Read every value below as a machine-learned estimate of what the stated method would give, not as a calculation or measurement. Some random noise has been added.

The entry for one copper atom in an interstitial position placed at the Re2P-on-Si (001) interface (remark: an idealized interface) records the ML-r²SCAN best-site segregation energy (interface minus semiconductor interior) as -1.88 eV.
Estimated dopant segregation energy for the molybdenum interstitial at the Ge (001) face beneath a layer of ErSi (CrB type) (remark: an idealized interface) (ML-r²SCAN): about -2.04 eV.
In ML-r²SCAN, the work of adhesion (energy per area to part the interface into relaxed surfaces, leaving the impurity where the energy is lower) associated with the Pd (111)/C-ended tungsten carbide-type WC (0001) interface after the addition of 12.5 atoms of oxygen per square nanometre (remark: not checked against measurements) is about 0.1 J/m2.
Going by ML-r²SCAN, the interfacial dopant segregation energy for Re on Si (110) with niobium at an interstitial site at the interface (remark: an idealized interface) should be about -2.30 eV.
Within the ML-HSE approximation, the interstitial-to-cluster binding energy for interstitial tungsten added to a dopant-vacancy complex of composition Se3V in diamond cubic Si (Fd-3m) (remark: all defects neutral) takes the value 1.5 eV.
Evaluating the interface segregation energy for substitutional arsenic on the Si site where NiGa (CsCl type) meets Si (001) (remark: an idealized interface) with ML-r²SCAN gives -0.1 eV.
